film of Si$_{x}$Hf$_{1-x}$O$_{2}$ (x = 0.7) on SiGe by ML-r²SCAN with hybrid band edges (remark: a learned potential made the glass; this method failed a lab check) → electron injection barrier 3.07 eV